Estimates from a network trained on simulations for materials that may not exist

We ran ML-r2SCAN with HSE06 band edges on interstitial bismuth (Bi_i) in BiAgBa4O6 (Cmcm) (in the growth that favours it most) (remark: further charges may be stable) and found that its ΔH_f (E_F = E_VBM + E_g/2) is 4.38 eV.
When V2ThCaO8 (P3m1) is calculated with ML-HSE06+D3, the predicted E_gap is 4.76 eV.
When a-ZrO2 with a crystalline NbRe metal gate, with 4.5 interfacial O atoms per nm² is calculated with ML-r2SCAN (remark: a learned potential made the glass), the unrelaxed work of separation is 3.43 J/m^2.
When amorphous Al0.8Sm0.2O1.5 on InGaAs2 is calculated with ML-r2SCAN with hybrid band edges (remark: a learned potential made the glass; this method failed a lab check; 4f levels left out), the conduction band offset of the insulator with respect to the semiconductor is 3.01 eV.
When PtTl on amorphous HfO2 with 4.5 O/nm² between them is calculated with ML-r2SCAN (remark: a learned potential made the glass; this method failed a lab check), the effective metal work function is 5.33 eV.
When a (011)-oriented Ga3In2Al6BSb12 surface (Pbca) is calculated with ML-r2SCAN+rVV10, the ionization potential is 4.85 eV.
We ran ML-r2SCAN+U and PBEsol+U on MoCoCr2TiBa3O13 (P63/mmc) and found that its ε_s is 31.3.
When the interface of CaSnO3 with YAlxSc1−xO3 (x = 0.5), pseudomorphic on K0.5Ag0.5Ta0.75Sb0.25O3(001) is calculated with an ML model of a dielectric-dependent hybrid + spin-orbit coupling (remark: this method failed a lab check), the valence band offset of the first layer with respect to the second layer is -0.80 eV.
When a CoAl (110)/ZrO2 (101) (tetragonal zirconia structure) stack is calculated with ML-r2SCAN+rVV10 with HSE06 band edges, the n-type SBH is 1.69 eV.
When Zr6CoSi3IrPt2 (I4mm) is calculated with ML-r2SCAN, the G is 66 GPa.
When a fluorine dopant on an oxygen site (F_O) in TaGaO4 (C2/m) (in the growth that favours it most) is calculated with ML-r2SCAN with HSE06 band edges (remark: further charges may be stable), the ΔH_f (E_F = E_VBM + E_g/2) is -0.48 eV.
We ran ML-r2SCAN+rVV10 with HSE06 band edges on Cmcm CrB(010) on Fm-3m CaTe(100) (remark: this method failed a lab check) and found that its n-type SBH is 0.46 eV.